Estimates for ideal, clean interfaces

## SnO2(101) [P4_2/mnm] on top of LaOS(110) [Cmce]
ML-predicted r2SCAN+rVV10 results
work of separation: 1.17 J/m²

## P4/mmm MnIr(112) on R-3m TlSbTe2(11-20)
ML-predicted r2SCAN+rVV10 results
remark: this method failed a lab check: work of separation
work of separation: 1.96 J/m²

## NbGa3(101) [I4/mmm] on top of Cu(100) [Fm-3m]
ML-predicted r2SCAN+rVV10 results
work of separation: 2.99 J/m²

## LaH2(111) [Fm-3m] on top of Nb5Se4(110) [I4/m]
ML-predicted r2SCAN+rVV10 results
work of separation: 1.33 J/m²

## P63/mmc Na3P(10-10) on R-3m YOF(0001)
ML-predicted r2SCAN+rVV10 results
work of separation: 0.31 J/m²

## TmIn3(110) [Pm-3m] on top of MgMoN2(0001) [P6_3/mmc]
ML-predicted r2SCAN+rVV10 results
remark: this method failed a lab check: work of separation
work of separation: 1.89 J/m²

## WC(10-10) [P-6m2] on top of YGe(111) [Cmcm]
ML-predicted r2SCAN+rVV10 results
work of separation: 2.9 J/m²

## Pd2Si(0001) [P-62m] on top of Nb3Sn(111) [Pm-3n]
ML-predicted r2SCAN+rVV10 results
work of separation: 3.8 J/m²

## Ru(0001) on HfSi2(111) (C49 structure)
ML-predicted r2SCAN+rVV10 results
remark: this method has passed no lab check, and failed one on pairs that react
work of separation: 4.78 J/m²

## Gd2BiO2(103) [I4/mmm] on top of Sr2PdO3(001) [Immm]
ML-predicted r2SCAN+rVV10 results
remark: this method failed a lab check: work of separation
work of separation: 0.96 J/m²

## MoP(10-10) [P-6m2] on top of LaMg2(111) [Fd-3m]
ML-predicted r2SCAN+rVV10 results
work of separation: 3.12 J/m²

## La(111) [Fm-3m] on top of BeO(11-20) [P6_3mc]
ML-predicted r2SCAN+rVV10 results
remark: this method failed a lab check: work of separation
work of separation: 0.99 J/m²

## Pm-3m Ba3SnO(100) on Pm-3m HfRu(111)
ML-predicted r2SCAN+rVV10 results
work of separation: 2.47 J/m²

## NbB(001) [Cmcm] on top of VTc(110) [Pm-3m]
ML-predicted r2SCAN+rVV10 results
work of separation: 4.77 J/m²

## Pd(100) [Fm-3m] on top of LaAlO3(01-12) [R-3c]
ML-predicted r2SCAN+rVV10 results
remark: this method failed a lab check: work of separation
work of separation: 1.58 J/m²

## KI(100) [Fm-3m] on top of La2Sn2O7(100) [Fd-3m]
ML-predicted r2SCAN+rVV10 results
work of separation: 0.39 J/m²

## I4/m Nb4N5(001) on I4/mmm Na2HgO2(001)
ML-predicted r2SCAN+rVV10 results
remark: this method failed a lab check: work of separation
work of separation: 1.04 J/m²

## NaI(110) [Fm-3m] on top of BeO2H2(001) [P2_12_12_1]
ML-predicted r2SCAN+rVV10 results
work of separation: 0.37 J/m²

## ScRh3(111) [Pm-3m] on top of PbF2(111) [Fm-3m]
ML-predicted r2SCAN+rVV10 results
remark: this method failed a lab check: work of separation
work of separation: 1.29 J/m²

## P63/mmc Ru(0001) on R-3m KBiS2(11-20)
ML-predicted r2SCAN+rVV10 results
remark: this method failed a lab check: work of separation
work of separation: 1.91 J/m²

## Cr3C(010) [Pnma] on top of ZrO2(100) [P4_2/nmc]
ML-predicted r2SCAN+rVV10 results
remark: this method failed a lab check: work of separation
work of separation: 2.71 J/m²

## P-3m1 Zr5Te6(10-11) on Fm-3m LiI(110)
ML-predicted r2SCAN+rVV10 results
remark: this method failed a lab check: work of separation
work of separation: 0.47 J/m²

## Pm-3n Mo3Si(110) on Fm-3m Li2S(110)
ML-predicted r2SCAN+rVV10 results
remark: this method failed a lab check: work of separation
work of separation: 1.71 J/m²

## Pt2Si3(0001) [P6_3/mmc] on top of V3Sb(111) [Pm-3n]
ML-predicted r2SCAN+rVV10 results
work of separation: 4.07 J/m²